Q: What does an ML model of a learned potential give for a-Si0.69Al0.22Ta0.09O1.935?
A: The density is 2.72 g/cm³.

Task: estimate the ML model of a learned potential result for a-Si0.85Al0.09Ta0.06O1.985.
Answer: density 2.50 g/cm³

Task: estimate the ML model of a learned potential result for a-Si0.22As0.13Sb0.19Se0.46.
Answer: density 4.02 g/cm³

Task: estimate the ML model of a learned potential result for a-Ga0.06Ge0.43Si0.09S0.42.
Answer: density 3.46 g/cm³

Q: What does an ML model of a learned potential give for a-Ga0.09Ge0.2Te0.71?
A: The density is 5.32 g/cm³.

Task: estimate the ML model of a learned potential result for a-Ge0.09Sb0.21Se0.7.
Answer: density 4.74 g/cm³

Q: What does an ML model of a learned potential give for a-Ge0.39Si0.17Sb0.13S0.31?
A: The density is 3.68 g/cm³.

Q: What does an ML model of a learned potential give for a-Ga0.33Sb0.09Te0.26S0.32?
A: The density is 4.50 g/cm³.

Q: What does an ML model of a learned potential give for a-Ga0.33As0.67?
A: The density is 4.74 g/cm³.

Task: estimate the ML model of a learned potential result for a-SiTaTiOxNy (Si:Ta:Ti = 93:4:3, O:N = 80:20).
Answer: density 2.67 g/cm³

Task: estimate the ML model of a learned potential result for amorphous As25Te66Se9.
Answer: density 5.44 g/cm³

Q: What does an ML model of a learned potential give for amorphous Si34Mg33Al33 oxide?
A: The density is 2.65 g/cm³.

Q: What does an ML model of a learned potential give for a-Sc0.42Ge0.38Ta0.13Ti0.07O1.855?
A: The density is 4.38 g/cm³.

Q: What does an ML model of a learned potential give for a-Si0.58Mg0.36Ti0.06O1.64?
A: The density is 2.52 g/cm³.

Q: What does an ML model of a learned potential give for a-GeTaOxNy (Ge:Ta = 54:46, O:N = 82:18)?
A: The density is 5.35 g/cm³.

Q: What does an ML model of a learned potential give for amorphous Ge92Sc8 oxide?
A: The density is 3.19 g/cm³.

Q: What does an ML model of a learned potential give for a-Ge0.43Si0.09As0.06Sb0.04Se0.38?
A: The density is 4.49 g/cm³.

Task: estimate the ML model of a learned potential result for a-Ga0.31Zr0.1Sb0.22Te0.08Se0.29.
Answer: density 5.14 g/cm³

Task: estimate the ML model of a learned potential result for a-Si0.21Te0.79.
Answer: density 4.80 g/cm³

Q: What does an ML model of a learned potential give for a-Ge0.08Si0.13Te0.79?
A: The density is 5.03 g/cm³.

Task: estimate the ML model of a learned potential result for a-SiLaTiOxNy (Si:La:Ti = 78:15:7, O:N = 80:20).
Answer: density 3.16 g/cm³

Q: What does an ML model of a learned potential give for amorphous S92Al8 oxynitride with 28% N?
A: The density is 3.05 g/cm³.

Q: What does an ML model of a learned potential give for amorphous S62Sb7Se31?
A: The density is 3.01 g/cm³.

Q: What does an ML model of a learned potential give for a-Ge0.11As0.29Te0.47Se0.13?
A: The density is 5.05 g/cm³.